ML-r²SCAN+SOC gives cubic sodium metaniobate a spin splitting ΔEVB of 0.00 meV. ML-r²SCAN+SOC predicts that NaMg4P3 (space group R-3m, rhombohedral) has a spin splitting ΔEVB of 0.00 meV. ML-r²SCAN+SOC predicts that Fr7Cd3Cl13 (space group I4/mcm) has a spin splitting ΔEVB of 0.00 meV. ML-r²SCAN+SOC gives KNaZrSe3 (space group C2/c, monoclinic) a spin splitting ΔEVB of 0.00 meV. ML-r²SCAN+SOC gives SbBr5 (antimony(V) bromide) (space group C2/m, monoclinic) a spin splitting ΔEVB of 0.00 meV. ML-r²SCAN+SOC predicts that MgCdZn2S4 (space group P-4m2) has a spin splitting ΔEVB of 0.00 meV. ML-r²SCAN+SOC predicts that K2Te2O5 (potassium pyrotellurite) (space group P21/c, monoclinic) has a spin splitting ΔEVB of 0.00 meV. ML-r²SCAN+SOC predicts that Sr2AuO2I (space group R-3m, rhombohedral) has a spin splitting ΔEVB of 0.00 meV. ML-r²SCAN+SOC gives Sc2H4Se (space group R-3m, rhombohedral) a spin splitting ΔEVB of 0.00 meV. ML-r²SCAN+SOC predicts that PtHo8O8 (space group Fm-3m, cubic) has a spin splitting ΔEVB of 0.00 meV. ML-r²SCAN+SOC gives Sr2V2O4(SO3)3 (space group P21/c, monoclinic) a spin splitting ΔEVB of 0.00 meV. ML-r²SCAN+SOC predicts that C11H9As3O (space group P-1, triclinic) has a spin splitting ΔEVB of 0.00 meV. ML-r²SCAN+SOC predicts that AlOF (aluminum fluoride oxide) (space group Pmmn, orthorhombic) has a spin splitting ΔEVB of 0.00 meV. ML-r²SCAN+SOC predicts that C8H6O5Zn (space group C2/c, monoclinic) has a spin splitting ΔEVB of 0.00 meV. ML-r²SCAN+SOC gives KFeMg2Br8 (space group R-3, rhombohedral) a spin splitting ΔEVB of 0.00 meV. ML-r²SCAN+SOC gives SnTeSe (space group Pca21, orthorhombic) a spin splitting ΔEVB of 55.52 meV. ML-r²SCAN+SOC predicts that K3Li9Ge7B2O22 (space group C2, monoclinic) has a spin splitting ΔEVB of 0.05 meV. ML-r²SCAN+SOC predicts that CaCdZn2O4 (space group I-42m, tetragonal) has a spin splitting ΔEVB of 0.07 meV. ML-r²SCAN+SOC predicts that Nd2TiO5 (space group C2/c, monoclinic) has a spin splitting ΔEVB of 0.00 meV. ML-r²SCAN+SOC predicts that Cs2TlPb2Br7 (space group I4/mmm, tetragonal) has a spin splitting ΔEVB of 0.00 meV. ML-r²SCAN+SOC gives Ca2Y3Sb3O14 (space group R-3m, rhombohedral) a spin splitting ΔEVB of 0.00 meV. ML-r²SCAN+SOC gives KClO4 (perchlorate of potash) (space group I41/amd, tetragonal) a spin splitting ΔEVB of 0.00 meV. ML-r²SCAN+SOC predicts that SrVPO6 (space group P-31c, trigonal) has a spin splitting ΔEVB of 0.00 meV. ML-r²SCAN+SOC gives HfSnO4 (space group C2/c) a spin splitting ΔEVB of 0.00 meV.